Neural-network predictions for possibly hypothetical materials.

At the ML-r2SCAN+rVV10 level, Pa2ThAgO3N3 (space group C2/m) shows an estimated energy band gap of 1.88 eV.

According to ML-r²SCAN, barium gadolinium silver oxide (BaGdAgO3) (space group P21/m) has an estimated energy band gap of 2.67 eV.

According to ML-r²SCAN, the (10-10) face of Er-Fe-Ga-Al compound Er3FeGa2Al3 (space group P-62m) has an electron work function of 3.20 eV.

According to ML-r2SCAN+rVV10, a neutral sulfur monovacancy in ordered Cd0.75Zn0.25S (space group P-43m) (S-rich) has an E_f of 2.99 eV.

At the ML-r2SCAN+rVV10 with HSE06 band edges level, phosphorene monolayer supported on purple plague (111) (remark: this method failed a lab check) shows a Schottky barrier Φn of 0.42 eV.

At the ML-RPBE level, the (021) surface of Fe14CoIr (space group Cmmm) shows a DFT-RPBE adsorption energy E_ads of H of -0.54 eV.

At the ML-r2SCAN+rVV10 with HSE06 band edges level, cubic gallium nitride (110) deposited on indium nitride (10-10) shows a band offset VBM(GaN) − VBM(InN) of -0.49 eV.

At the ML-HSE06 level, lanthanum molybdenum arsenide (LaMoAs3) (space group Ama2) shows an estimated energy band gap of 0.00 eV.

According to ML-r²SCAN, Cs2HPO4·2H2O (space group P21/c) (temperature: 300) has a κL (avg., isotopically pure, 300 K, r2SCAN-BTE) of 0.66 W m-1 K-1.

At the ML model of a dielectric-dependent hybrid+SOC level, potassium tantalate/Ca0.5Pb0.5HfO3 grown on Ba0.5Sr0.5Hf0.75Ti0.25O3(001) (remark: this method failed a lab check) shows a band offset VBM(KTaO3) − VBM(Ca0.5Pb0.5HfO3) of -0.91 eV.

According to ML-r²SCAN, the (113) surface of Mn2Si (space group Fddd) has a surface formation energy of 1.69 J m-2.

According to ML-r2SCAN+rVV10, BeBAsTe (space group Pna21) has a static k value of 9.5.

At the ML-r²SCAN level, amorphous SiO2/HfO2 with an oxide layer of 75% Po and 25% Ra (remark: a learned potential made the glass; this method failed a lab check; the HfO2 is largely crystalline) shows a threshold voltage shift of -1.104 V.

At the ML-r²SCAN level, ordered Ba0.5Ca0.5S (space group C2/m) shows an electron band mass of 0.47 m_e.

At the ML-r²SCAN level, ordered Ga0.75In0.25N (space group Cm) shows a direction-averaged coefficient of linear thermal expansion (CLTE) at 300 K of 4.0 ppm/K.

At the ML-r2SCAN+rVV10 level, tantalum disilicide (10-10) grown on magnesium (10-10), fit 4 (remark: this method failed a lab check) shows an ideal work of separation (W_sep) of 2.29 J m-2.

According to ML-r2SCAN+rVV10 with HSE06 band edges, P-3m1 MgAl2C2(10-11) on Fd-3m Ge(110), fit 2 has a band offset VBM(MgAl2C2) − VBM(Ge) of -0.57 eV.

According to ML-r²SCAN, CaAl2O4 (space group C2) (remark: without LO-TO splitting) has a highest phonon wavenumber at q = 0 (without LO–TO splitting) of 908 1/cm.

According to ML-HSE06 on a learned potential's paths, vacancy-mediated strontium self-diffusion in strontium cadmium oxide (SrCdO2) (space group Cmcm) (ion charge: 2, path: the easiest) has a diffusion barrier of 1.45 eV.

According to ML-r2SCAN and r2SCAN+rVV10, Ga9Y3Te12N4 (space group P-6c2) has an electronic contribution to the dielectric constant of 8.6.

According to ML-r²SCAN, Hf3C2Bi2 (space group R-3m) has a bulk modulus of 55 GPa.

According to ML-r2SCAN+rVV10, Au(001) on CaWO4(001) (scheelite structure) (remark: this method failed a lab check) has a separation work of 0.46 J m-2.

According to ML-r2SCAN+rVV10 with HSE06 band edges, PtGeSe (010) deposited on NaHoS2 (10-14) (remark: 4f levels left out) has a band offset VBM(PtGeSe) − VBM(NaHoS2) of 0.52 eV.

According to ML-r2SCAN+rVV10, P42/mnm MgF2(110) on Fm-3m SrS(100) (remark: this method failed a lab check) has an ideal work of separation (W_sep) of 0.48 J m-2.